Surrogate-model predictions

ML-estimated r²SCAN+rVV10 gives Pm-3m NdB6(111) on Pm-3m LaB6(111) a work of separation of 2.98 J/m².
ML-estimated r²SCAN+rVV10 predicts that a Ti3B4(001) [Immm]/AlGaN2(010) [Pmc21] [wurtzite (10-10)] junction (remark: this method failed a lab check: work of separation) has a work of separation of 2.56 J/m².
ML-estimated r²SCAN+rVV10 gives a Nb3B4(001) [Immm]/LuNiSb(110) [F-43m] junction (remark: this method failed a lab check: work of separation) a work of separation of 2.95 J/m².
ML-estimated r²SCAN+rVV10 gives Pnma SrRuO3(010) on Pm-3m TlBr(100) (remark: this method failed a lab check: work of separation) a work of separation of 0.76 J/m².
ML-estimated r²SCAN+rVV10 gives P63/mmc Cd(10-10) on P63/mmc Ru(10-11) a work of separation of 3.03 J/m².
ML-estimated r²SCAN+rVV10 predicts that Al(111) on a Sb2O3(100) substrate (remark: this method failed a lab check: a work of adhesion's change between two substrates) has a work of separation of 0.27 J/m².
ML-estimated r²SCAN+rVV10 gives Pm-3m NiAl(110) on I4/mmm Ba2ZrO4(001) (remark: this method failed a lab check: work of separation) a work of separation of 1.26 J/m².
ML-estimated r²SCAN+rVV10 gives P-6m2 WN(10-10) on Pnma PtGe(001) a work of separation of 1.17 J/m².